Calculated results with some random noise added

approximate r²SCAN run on Si (space group Fd-3m), As migration by the interstitial mechanism, diamond-cubic, charge +1 (remark: In r2SCAN a form with the displaced host atom further from the guest, or the host further rearranged, lies up to 0.1 eV below the lowest compact form) finished: migration barrier (in all three dimensions) = 0.06 eV